Paired Ag-on-Co and Co-on-Ag antisites in AgCoZr4 (#124) (charge: 0) was studied in ML-DFT (r2SCAN), where its energy to exchange two nearby atoms equals 0.4 eV.
potassium trichloronickelate(II) (#185) was studied in ML-r²SCAN+U (remark: without LO-TO splitting), where its highest zone-center phonon frequency equals 298 cm⁻¹.
CaGe2Au2S7 (#8) was studied in ML-r²SCAN+rVV10, where its mean electron effective mass equals 0.6 electron masses.
Within ML-r²SCAN+rVV10, the Fm-3m aluminum (111)/Pna2_1 cadmium diphosphide (110) interface (remark: this method failed a lab check) is found to have a work of separation of 0.9 J/m².
Within ML-DFT (r2SCAN), a dilute Ir solute in Zr (P63/mmc) is found to have a heat of solution from its element of -0.6 eV.
amorphous Zr70B24Nb6 was studied in ML-DFT (r2SCAN) (remark: a learned potential made the glass), where its density equals 6.4 g/cm³.
Interstitial sulfur in CuGe12Si16P3 (#1) was studied in an ML model of the study of a defect (r²SCAN, against HSE06's band edges) (remark: further charges may be stable), where its defect's formation energy in mid-gap, under the growth that favours it equals 2.3 eV.
InSI (Pmn21) was studied in ML-r²SCAN+rVV10, where its shear modulus equals 10 GPa.
Within ML-DFT (r2SCAN), Mg2Zn3Cr10Se20 (Fd-3m) is found to have a hole mass of 3.0 m_e.
Within ML-hybrid DFT (HSE06), SnZnCo4Mg3Ge3 (#129) is found to have a predicted band gap of 0.0 eV.
bilayer SrI2(H2O)2 was studied in ML-r²SCAN+rVV10 (remark: this method failed a lab check), where its work of separation equals 0.41 J/m².
Within ML-r²SCAN+rVV10, FeCrTeO6 (P42nm) is found to have a mean electron effective mass of 5 electron masses.
Pt5MnSi (#123) was studied in ML-DFT (r2SCAN), where its bulk modulus equals 223 GPa.
Within ML-r²SCAN with HSE06 band edges, chlorine incorporated on the oxygen sublattice in Y4BaSi5O17 (#11) (defect formation energy minimized over growth conditions) (remark: further charges may be stable) is found to have a formation energy with Fermi level in mid gap of 1.3 eV.
RuNi3Ca2Si4 (#115) was studied in ML-DFT (r2SCAN), where its bulk modulus equals 125 GPa.
amorphous Al68Y18Hf14 oxynitride with 42% N was studied in ML-r²SCAN+rVV10 (remark: a learned potential made the glass), where its Young's modulus equals 158 GPa.
The (0001) surface plane of IrNiInAl8Mg (#166) was studied in ML-DFT (r2SCAN), where its work function equals 3.9 eV.
InAgZr4 (#65) was studied in ML-DFT (r2SCAN), where its predicted band gap equals 0.0 eV.
Within ML-r²SCAN+rVV10, the (20-1) surface plane of Si2MoO6 (#12) is found to have a surface energy of 1.1 J/m².
KTaO3/SrSnO3 on La0.5Bi0.5ScO3(001) was studied in an ML model of a dielectric-dependent hybrid + SOC (remark: this method failed a lab check), where its electron barrier from the first layer into the second equals 0.2 eV.
amorphous Sb63Al13Ca12Mo12 oxide was studied in ML-r²SCAN+rVV10 (remark: a learned potential made the glass), where its formation energy equals -2.0 eV/atom.
Within ML-r²SCAN with HSE06 band edges, fluorine incorporated on the oxygen sublattice in bismuth antimonate (#15) (defect formation energy minimized over growth conditions) (remark: further charges may be stable) is found to have a formation energy with Fermi level in mid gap of -0.2 eV.
Ba on S's site in CuSCN (P63mc) was studied in ML-hybrid DFT (HSE06) (remark: further charges may be stable), where its transition level above valence band (0/-1) equals 1.8 eV.
Paired Fe-on-O and O-on-Fe antisites in diiron trioxide (#63) (charge: 0) was studied in ML-r²SCAN+U, where its energy to exchange two nearby atoms equals 8.3 eV.